Estimated by a model fitted to DFT

Formula, Symmetry, Case, Theory, Remark, Result
α-quartz GeO2, P3_121, beryllium incorporated on the germanium sublattice complexed with boron incorporated on the germanium sublattice (Be_Ge–B_Ge), ML-estimated HSE06, shallow levels aren't counted, transition level below conduction band (-2/-3) 1.43 eV
4H-SiC, P63mc, Ge on Si's site next to interstitial Si, ML-estimated HSE06, shallow levels aren't counted, transition level below conduction band (+1/0) 0.88 eV
tetragonal rutile SnO2, -, hafnium incorporated on the tin sublattice complexed with germanium incorporated on the tin sublattice (Hf_Sn–Ge_Sn), ML-estimated HSE06, shallow levels aren't counted, transition level below conduction band (+1/0) 2.41 eV
wurtzite BeO, P63mc, "Ti on Be's site next to interstitial vanadium (V, which isn't a vacancy)", surrogate HSE06, shallow levels aren't counted, transition level below conduction band (+1/0) 2.92 eV
bixbyite In2O3, -, cobalt interstitial complexed with silicon incorporated on the oxygen sublattice (Co_i–Si_O), ML-predicted HSE06, shallow levels aren't counted, transition level below conduction band (+6/+5) 1.62 eV
beta-Si3N4, P63/m, O on N's site next to Sc on Si's site, ML-estimated HSE06, shallow levels aren't counted, transition level below conduction band (-2/-4) 0.06 eV
InGaZnO4, P2/m, "tellurium incorporated on the oxygen sublattice complexed with phosphorus incorporated on the zinc sublattice (Te_O–P_Zn), modeled as an ordered alloy", estimated HSE06, shallow levels aren't counted, transition level below conduction band (+3/+1) 0.74 eV
Cu2O, Pn-3m, B on Cu's site next to Na on Cu's site, estimated HSE06, shallow levels aren't counted, transition level below conduction band (+1/0) 0.68 eV
corundum (Al2O3), -, zirconium incorporated on the aluminum sublattice complexed with rhenium incorporated on the aluminum sublattice (Zr_Al–Re_Al), ML-estimated HSE06, shallow levels aren't counted, transition level below conduction band (+5/+4) 7.91 eV
o-HfO2, Pca2_1, oxygen vacancy defect complexed with tungsten incorporated on the hafnium sublattice (v_O–W_Hf), ML-estimated HSE06, shallow levels aren't counted, transition level below conduction band (-1/-2) 1.32 eV
beta-Ga2O3, C2/m, Ti on Ga's site next to interstitial N, ML-HSE06, shallow levels aren't counted, transition level below conduction band (+1/0) 2.22 eV
HfZrO4, Pc, "P on Zr's site next to interstitial N, an ordered alloy", estimated HSE06, shallow levels aren't counted, transition level below conduction band (+3/+2) 3.69 eV